# Properties predicted by machine learning (not first-principles results)

Within ML-r²SCAN+rVV10, Sr3Hf4ScC2N11 [Cc, #9] is found to have a distance to the next conduction band of 0.25 eV.
Within ML-r²SCAN+rVV10, ordered Mg0.5Hg0.5Te [Pna21, #33] is found to have a distance to the next conduction band of 0.45 eV.